# Learned estimates of DFT results for known or invented materials (not simulated directly)

Al₃Hf in contact with a-ZrO₂ by ML-r2SCAN meta-GGA (remark: a learned potential made the glass; this method failed a lab check) -> effective work function (EWF) 3.68 eV
crystalline Ni₃W in contact with a-Al₂O₃, interfacial oxygen 4.5 nm⁻² by ML-r2SCAN meta-GGA (remark: a learned potential made the glass; this method failed a lab check) -> effective work function (EWF) 5.02 eV
NiIr in contact with a-Al₂O₃, interfacial oxygen 2 nm⁻² by ML-r2SCAN meta-GGA (remark: a learned potential made the glass; this method failed a lab check) -> effective work function (EWF) 5.09 eV
Ta₃Pb in contact with a-Al₂O₃ by ML-r2SCAN meta-GGA (remark: a learned potential made the glass; this method failed a lab check) -> effective work function (EWF) 4.25 eV
Al₃Hf in contact with a-ZrO₂, interfacial oxygen 2 nm⁻² by ML-r2SCAN meta-GGA (remark: a learned potential made the glass; this method failed a lab check) -> effective work function (EWF) 3.65 eV
RuSc on amorphous SiO2 by ML-r2SCAN meta-GGA (remark: a learned potential made the glass; this method failed a lab check) -> effective work function (EWF) 3.46 eV
Au₃Pt in contact with a-HfO₂ by ML-r2SCAN meta-GGA (remark: a learned potential made the glass; this method failed a lab check) -> effective work function (EWF) 5.02 eV
largely disordered IrSr in contact with a-HfSiO₄ by ML-r2SCAN meta-GGA (remark: a learned potential made the glass; this method failed a lab check) -> effective work function (EWF) 3.66 eV
crystalline Zr₃Nb in contact with a-HfSiO₄, interfacial oxygen 2 nm⁻² by ML-r2SCAN meta-GGA (remark: a learned potential made the glass; this method failed a lab check) -> effective work function (EWF) 3.93 eV
crystalline Zr₃Ti in contact with a-HfO₂, interfacial oxygen 7 nm⁻² by ML-r2SCAN meta-GGA (remark: a learned potential made the glass; this method failed a lab check) -> effective work function (EWF) 3.55 eV
crystalline NbZrC₂ in contact with a-ZrO₂, interfacial oxygen 2 nm⁻² by ML-r2SCAN meta-GGA (remark: a learned potential made the glass; this method failed a lab check) -> effective work function (EWF) 3.97 eV
crystalline HfWN₂ in contact with a-SiO₂ by ML-r2SCAN meta-GGA (remark: a learned potential made the glass; this method failed a lab check) -> effective work function (EWF) 4.56 eV
crystalline HfNbN₂ in contact with a-Al₂O₃, interfacial oxygen 2 nm⁻² by ML-r2SCAN meta-GGA (remark: a learned potential made the glass; this method failed a lab check) -> effective work function (EWF) 4.12 eV
CuTi in contact with a-SiO₂ by ML-r2SCAN meta-GGA (remark: a learned potential made the glass; this method failed a lab check) -> effective work function (EWF) 3.93 eV
W₃V in contact with a-ZrO₂ by ML-r2SCAN meta-GGA (remark: a learned potential made the glass; this method failed a lab check) -> effective work function (EWF) 4.01 eV
crystalline Nb₃HfN₄ in contact with a-ZrO₂ by ML-r2SCAN meta-GGA (remark: a learned potential made the glass; this method failed a lab check) -> effective work function (EWF) 3.60 eV
AuMo in contact with a-HfO₂, interfacial oxygen 4.5 nm⁻² by ML-r2SCAN meta-GGA (remark: a learned potential made the glass; this method failed a lab check) -> effective work function (EWF) 5.00 eV
crystalline MoWC₂ in contact with a-Al₂O₃ by ML-r2SCAN meta-GGA (remark: a learned potential made the glass; this method failed a lab check) -> effective work function (EWF) 4.19 eV
Hf3Ni on amorphous HfO2 with 2 O/nm² between them by ML-r2SCAN meta-GGA (remark: a learned potential made the glass; this method failed a lab check) -> effective work function (EWF) 3.53 eV
crystalline ZrAlN₂ in contact with a-HfO₂ by ML-r2SCAN meta-GGA (remark: a learned potential made the glass; this method failed a lab check) -> effective work function (EWF) 3.41 eV
Ir₃Y in contact with a-ZrO₂ by ML-r2SCAN meta-GGA (remark: a learned potential made the glass; this method failed a lab check) -> effective work function (EWF) 4.04 eV
CdMo in contact with a-HfO₂, interfacial oxygen 4.5 nm⁻² by ML-r2SCAN meta-GGA (remark: a learned potential made the glass; this method failed a lab check) -> effective work function (EWF) 4.50 eV
crystalline PdBi in contact with a-ZrO₂, interfacial oxygen 4.5 nm⁻² by ML-r2SCAN meta-GGA (remark: a learned potential made the glass; this method failed a lab check) -> effective work function (EWF) 5.20 eV
Mo₃Os in contact with a-HfO₂ by ML-r2SCAN meta-GGA (remark: a learned potential made the glass; this method failed a lab check) -> effective work function (EWF) 3.92 eV